Machine-learning estimates for real and hypothetical materials (not calculations).

According to ML-r²SCAN, crystalline RuW in contact with a-Al2O3, interfacial oxygen 2 nm⁻² (remark: a learned potential made the glass) has a rigid work of separation of 2.17 J/m².

At the ML-r²SCAN level, V3Nb on amorphous Al2O3 (remark: a learned potential made the glass) shows a rigid work of separation of 3.11 J/m².

At the ML-r²SCAN level, W3Ti in contact with a-Al2O3 (remark: a learned potential made the glass) shows a rigid work of separation of 2.98 J/m².

According to ML-r²SCAN, largely disordered RuY in contact with a-ZrO2 (remark: a learned potential made the glass) has a rigid work of separation of 4.61 J/m².

At the ML-r²SCAN level, AlV in contact with a-Al2O3 (remark: a learned potential made the glass) shows a rigid work of separation of 1.49 J/m².

At the ML-r²SCAN level, CrCu in contact with a-ZrO2 (remark: a learned potential made the glass) shows a rigid work of separation of 1.65 J/m².

According to ML-r²SCAN, MoZr on amorphous HfO2 with 4.5 O/nm² between them (remark: a learned potential made the glass) has a rigid work of separation of 3.54 J/m².

According to ML-r²SCAN, GaPt on amorphous Al2O3 (remark: a learned potential made the glass) has a rigid work of separation of 1.06 J/m².

At the ML-r²SCAN level, Be3W in contact with a-ZrO2 (remark: a learned potential made the glass) shows a rigid work of separation of 3.41 J/m².

At the ML-r²SCAN level, crystalline TiN on amorphous HfO2 (remark: a learned potential made the glass) shows a rigid work of separation of 1.80 J/m².

According to ML-r²SCAN, Y3Au in contact with a-HfO2, interfacial oxygen 4.5 nm⁻² (remark: a learned potential made the glass) has a rigid work of separation of 3.91 J/m².

At the ML-r²SCAN level, crystalline NbRu on amorphous HfO2 with 4.5 O/nm² between them (remark: a learned potential made the glass) shows a rigid work of separation of 3.16 J/m².

According to ML-r²SCAN, Ta3Y on amorphous SiO2 (remark: a learned potential made the glass) has a rigid work of separation of 2.75 J/m².

At the ML-r²SCAN level, largely disordered LaSr in contact with a-SiO2 (remark: a learned potential made the glass) shows a rigid work of separation of 3.54 J/m².

At the ML-r²SCAN level, Ti3Sn in contact with a-Al2O3 (remark: a learned potential made the glass) shows a rigid work of separation of 1.63 J/m².

According to ML-r²SCAN, La on amorphous SiO2 (remark: a learned potential made the glass) has a rigid work of separation of 3.04 J/m².

According to ML-r²SCAN, OsLa in contact with a-Al2O3 (remark: a learned potential made the glass) has a rigid work of separation of 2.27 J/m².

According to ML-r²SCAN, largely disordered Nb3Ti in contact with a-HfSiO4 (remark: a learned potential made the glass) has a rigid work of separation of 2.74 J/m².

At the ML-r²SCAN level, crystalline NiTc on amorphous ZrO2 with 2 O/nm² between them (remark: a learned potential made the glass) shows a rigid work of separation of 2.46 J/m².

According to ML-r²SCAN, crystalline Os3Sr in contact with a-HfO2 (remark: a learned potential made the glass) has a rigid work of separation of 2.85 J/m².

According to ML-r²SCAN, Be3Ti in contact with a-HfO2 (remark: a learned potential made the glass) has a rigid work of separation of 3.49 J/m².

According to ML-r²SCAN, largely disordered Cd3Al in contact with a-HfSiO4 (remark: a learned potential made the glass) has a rigid work of separation of 0.70 J/m².

At the ML-r²SCAN level, Sb3Pt in contact with a-Al2O3 (remark: a learned potential made the glass) shows a rigid work of separation of 0.20 J/m².

According to ML-r²SCAN, crystalline NbZrN2 in contact with a-ZrO2 (remark: a learned potential made the glass) has a rigid work of separation of 2.41 J/m².